formula	symmetry	case	theory	remark	result
(01-12)-oriented Re3 Y2 Zn1 surface	#166	-	ML-r²SCAN	-	workfunction 3.54 eV
amorphous ZrO2 with a crystalline Ti3Ir metal gate	-	-	ML-r²SCAN	a learned potential made the glass	work of separation W_sep without relaxation 4.70 J/m^2
Ge11Sb13Se27Te49 glass	-	-	ML-HSE	a learned potential made the glass	estimated bandgap without tail states 1.45 eV
MgZnInAgTe4	P1	-	ML-r²SCAN	-	K_0 41.5 GPa
As25Se49Te26 glass	-	-	ML-r2SCAN+rVV10	a learned potential made the glass	elastic modulus 15.8 GPa
junction between β-Al2O3 and β-Ga1.75Al0.25O3, strained to β-Al1.5In0.5O3 (001)	-	-	an ML model of a dielectric-dependent hybrid + SOC	this method failed a lab check	ΔE_c (β-Al0.25Ga1.75O3 relative to β-Al2O3) -1.63 eV
amorphous ZrO2 with a ZrSi metal gate	-	-	ML-r²SCAN	a learned potential made the glass; this method failed a lab check	WF_eff 3.76 eV
Co1 Ga1 O6 Ru1	#163	-	ML-r2SCAN+U	-	estimated electronic band gap 0.00 eV
Al1 B6 Cr1 O18 Pb6	#148	-	ML-r2SCAN+U and HSE06	-	low-frequency dielectric constant 15.8
(331)-oriented Ir1 Mo1 Si1 V1 surface	#216	-	ML-r²SCAN	-	workfunction 4.43 eV
palmierite-type Ba3V2O8(01-12)/cubic MgSe(100) stack	-	-	ML-r2SCAN+rVV10	this method failed a lab check	separation work 0.72 J/m^2
CuAu(101) on Nb-ended Nb2AlC(0001) (211 MAX structure)	-	-	ML-r2SCAN+rVV10	this method failed a lab check	ideal work of separation (W_sep) 4.12 J/m^2
As1 Cu1 Se2	#33	-	ML-r2SCAN+rVV10	-	isotopically pure average lattice thermal conductivity at 300 K (r2SCAN, BTE) 2.30 W m⁻¹ K⁻¹
ZnS	P63mc	Zn migration by the vacancy mechanism, charge: 2, path: the easiest	ML-r2SCAN+rVV10 on a learned potential's paths	-	migration energy ΔE_m 1.17 eV
Ag1 Al1 S4 Sn1	#74	-	ML-r²SCAN	-	estimated electronic band gap 0.90 eV
amorphous Si68Sn23P9 oxide	-	-	ML-r²SCAN	a learned potential made the glass	static dielectric constant ε_0 5.38